ML estimates for real and hypothetical materials:

We ran ML-r2SCAN on Y$_2$Ni$_4$AuSi$_3$ (P$\bar{4}$m2) and found that its reflectance at 450 nm is 44.6 %.